Surrogate-model predictions

surrogate r2SCAN+rVV10 predicts that a NiSb2(110) (Pnnm)/Pb(100) (Fm-3m) stack has an ideal work of separation (W_sep) of 1.22 J/m^2.
surrogate r2SCAN+rVV10 gives P63mc BeO(10-10) on Pm-3m RbMnF3(100) an ideal work of separation (W_sep) of 1.26 J/m^2.
surrogate r2SCAN+rVV10 predicts that P4/mmm Ba2Nb5O9(001) on Pnma CsPbBr3(010) (remark: this method failed a lab check: work of separation) has an ideal work of separation (W_sep) of 0.89 J/m^2.
surrogate r2SCAN+rVV10 predicts that Cmcm HfGe2(010) on Fm-3m ErSb(100) has an ideal work of separation (W_sep) of 1.57 J/m^2.
surrogate r2SCAN+rVV10 predicts that P-3m1 Ag2F(10-10) on I4/m Nb4N5(100) has an ideal work of separation (W_sep) of 2.45 J/m^2.
surrogate r2SCAN+rVV10 gives P213 CoSi(100) on Fm-3m Ag(100) an ideal work of separation (W_sep) of 2.24 J/m^2.
surrogate r2SCAN+rVV10 predicts that a V3Sn(100) (Pm-3n)/V3Ge(111) (Pm-3n) stack has an ideal work of separation (W_sep) of 4.37 J/m^2.
surrogate r2SCAN+rVV10 gives a Hf2Si(001) (I4/mcm)/LaSe(100) (Fm-3m) stack an ideal work of separation (W_sep) of 1.73 J/m^2.